Estimates, from a fitted model

For each compound: ML-estimated bulk modulus [gigapascals]; ML-estimated shear modulus [GPa]
Al4Mn2Ge5O18, 103 38
GeMoO4, 221 110
CaGe0.19Si0.81O3, 100 50
Ti3Si0.18Ge0.82C2, 183 130
Ag3RhBr6, 29.0 8
Yb2FeO4, 142 52
Mg7P6, 58 35
EuNiPt3, 156 69